| Compound | Space group | System | Theory | Remark | Result |
|---|---|---|---|---|---|
| AlGeTe3 | P-31m | - | ML-HSE06 | - | estimated electronic band gap 1.51 eV |
| a-Sr18.5Si15.3Al11.3O33N22 | - | - | an ML model of a learned potential | - | density (d) 3.64 g/cm³ |
| GaAs | P63mc | nickel interstitial | an ML model of the study of a defect (r2SCAN, against HSE06's band edges) | further charges may be stable | ΔE_f of the defect at midgap under optimal growth conditions for its formation 1.77 eV |
| Ba3AlSnGe2 | P4/mmm | - | ML-r2SCAN | - | bulk elastic modulus 34.5 GPa |
| Zr6AlP2 | P-62m | - | ML-r2SCAN | - | enthalpy of formation -0.91 eV/atom |
| Al2(CN2)3 | R-3c | - | ML-r2SCAN | - | static dielectric constant κ 8.7 |
| interface between crystalline Mo3Ta and amorphous HfO2 | - | - | ML-r2SCAN | a learned potential made the glass; this method failed a lab check | effective work function 3.91 eV |
| BaZn3O4 | F-43m | - | ML-r2SCAN | - | estimated electronic band gap 1.44 eV |